ML estimates for real and hypothetical materials (not calculations)

| formula | symmetry | theory | remark | predicted Eg [eV] |
|---|---|---|---|---|
| K3CrF6 | P21/c | ML-HSE06 | - | 6.0 |
| FeZnHfSr5SeO8 | P4/nmm, No. 129 | ML-HSE06 | - | 2.2 |
| KCuCrBr6 | Amm2 | ML-HSE06 | - | 1.5 |
| InLa3S6 | P21212, No. 18 | ML-HSE06 | - | 1.9 |
| TaTl3S4 | I-43m, No. 217 | ML-HSE06 | - | 3.2 |
| LaNdSn2S2O5 | I4/mmm | ML-HSE06 | 4f levels left out | 1.8 |
| Cd2TlNaTe4 | P21/m, No. 11 | ML-HSE06 | - | 0.9 |
| MoLiFrO4 | F-43m, No. 216 | ML-DD-r2SCANH with spin-orbit coupling | - | 8.3 |
| Mg2Li2Te3 | Cmcm, No. 63 | ML-HSE06 | - | 3.2 |
| CaAg2SiS4 | I-42m | ML-DD-RSH-CAM with spin-orbit coupling | - | 2.8 |
| BeZnSi2O6 | Ibam, No. 72 | ML-HSE06 | - | 6.2 |
| Mn6RhCo | P4/mmm, No. 123 | ML-HSE06 | - | 0.0 |